H₄LiNO₄Se in #33 by ML-r2SCAN => electron effective mass 0.66 electron masses
Ti3CuS6 in P-31m, (0001) surface by ML-r2SCAN => work function 4.67 eV
a-Co₄₄Hf₂₇Si₁₇Zr₁₂ by ML-r2SCAN (remark: a learned potential made the glass) => formation energy -0.34 eV/atom
AlZnNi7Rh in P3m1, (11-22) surface by ML-r2SCAN => work function 4.76 eV
Ba₃K₃NpS₉Ti in #156 by ML-r2SCAN+rVV10 => estimated band gap 0.62 eV
AcNO₂Zr in #33 by ML-r2SCAN => bulk modulus 169 GPa
non-crystalline Si₀.₅₇Mg₀.₃₈Ge₀.₀₅OxNy (N/(N+O) = 0.14) by ML-r2SCAN with HSE06's shift (remark: a learned potential made the glass; this method failed a lab check) => estimated Tauc gap 5.27 eV
Ag₄HgS₇Si₂ in #9, at 300 K by ML-r2SCAN => isotopically pure lattice thermal conductivity 0.301 W/(m K)